WCoZr<sub>4</sub>Mg<sub>2</sub>N<sub>6</sub> (space group No. 194) by ML-r2SCAN → magnetization 0.01 T
NaCoSe<sub>2</sub>O<sub>6</sub> (space group No. 146) by ML-r2SCAN+U → magnetization 0.02 T
InMnB<sub>7</sub>As<sub>11</sub>O<sub>41</sub> (space group No. 2) by ML-r2SCAN+U → magnetization 0.07 T
MnCoBr4O13 (space group Fdd2) by ML-r2SCAN+U+rVV10 → magnetization 0.17 T